# Surrogate-model predictions for real and hypothetical materials

Task: estimate the ML-DFT-r2SCAN result for the (111) surface of La4GeSbSe2 [P2/m].
Answer: specific surface energy 0.59 J m-2

Task: estimate the ML-DFT-r2SCAN result for LaTm3Ga2FeS10 [P2_1/m].
Answer: high-frequency dielectric constant 6.75